{"compound": "Ni2InZr", "space_group": "Pmmn, #59", "method": "ML-r²SCAN", "reflectance at the local minimum of the reflection spectrum [%]": 45.0}
{"compound": "La2Ir3CuSn4", "space_group": "P-4m2", "method": "ML-r²SCAN", "reflectance at the local minimum of the reflection spectrum [%]": 37.7}
{"compound": "BaCu3Ga", "space_group": "Fmm2, #42", "method": "ML-r²SCAN", "reflectance at the local minimum of the reflection spectrum [%]": 45.4}
{"compound": "Hf3Si", "space_group": "I4/mmm, #139", "method": "ML-r²SCAN", "reflectance at the local minimum of the reflection spectrum [%]": 49.4}
{"compound": "Ba3Zn8AgAu4", "space_group": "P3m1", "method": "ML-r²SCAN", "reflectance at the local minimum of the reflection spectrum [%]": 53.1}
{"compound": "SrSnBiP", "space_group": "P4/nmm", "method": "ML-r2SCAN+rVV10", "reflectance at the local minimum of the reflection spectrum [%]": 39.1}
{"compound": "TiScNi2Bi2", "space_group": "P-3m1, #164", "method": "ML-r²SCAN", "reflectance at the local minimum of the reflection spectrum [%]": 45.5}
{"compound": "Ti4CuPt3", "space_group": "P4mm", "method": "ML-r²SCAN", "reflectance at the local minimum of the reflection spectrum [%]": 45.9}
{"compound": "TaWSi", "space_group": "P-62m, #189", "method": "ML-r²SCAN", "reflectance at the local minimum of the reflection spectrum [%]": 50.8}
{"compound": "WGa", "space_group": "P-6m2, #187", "method": "ML-r²SCAN", "reflectance at the local minimum of the reflection spectrum [%]": 43.4}
{"compound": "Hf2Co2IrIn5", "space_group": "P4/mbm, #127", "method": "ML-r²SCAN", "reflectance at the local minimum of the reflection spectrum [%]": 47.6}
{"compound": "Mg4MnPt5", "space_group": "Pmm2, #25", "method": "ML-r²SCAN", "reflectance at the local minimum of the reflection spectrum [%]": 55.5}